At the ML-hybrid DFT (HSE06) level, NZP-type SrTi4(PO4)6 shows an ε_∞ of 3.27.